Surrogate-model predictions

We ran ML-r2SCAN meta-GGA on orthorhombic AlFe2Sb3(130) surface (Cmmm) and found that its E_vac − EF is 4.5 eV. When orthorhombic MoPd2(103) surface (Immm) is calculated with ML-RPBE, the E_vac − EF is 4.7 eV.